Estimated by a model fitted to DFT

1. Pm-3m TiRu(110) on I4/mmm MoSi2(101): ML-r2SCAN+rVV10 work of separation (WoS) 4.69 J m⁻²